Task: estimate the ML-DFT (r2SCAN) result for amorphous SiO₂/HfO₂ with a mixed-oxide dipole layer (50% Hg, 50% Te) (remark: a learned potential made the glass; this method failed a lab check; the HfO2 is largely crystalline).
Answer: threshold shift -0.79 V

Task: estimate the ML-DFT (r2SCAN) result for amorphous 35.1TiO₂-31.9SiO₂-26.6HfO₂-6.4B₂O₃ (mol%) (remark: a learned potential made the glass).
Answer: static dielectric constant 12

Task: estimate the ML-DFT (r2SCAN) result for a neutral O-site vacancy (V_O) in yttrium titanium oxide Y₄Ti₃O₁₂ (R-3) (at the O-rich extreme).
Answer: formation energy 5.9 eV

Task: estimate the ML-DFT (r2SCAN) result for In3Ga4Sn (Pmmn).
Answer: formation energy 0.1 eV/atom